Estimated by a model fitted to DFT

ML-r2SCAN+rVV10 gives L12 ThRh₃ (100)/TiSi₂ (010) (Fddd) a work of interfacial separation of 5.1 J m-2.

ML-r2SCAN+rVV10 gives Pnma NiGe(101) on P-3m1 SrMg2Sb2(0001) (remark: this method failed a lab check: work of separation) a work of interfacial separation of 1.5 J m-2.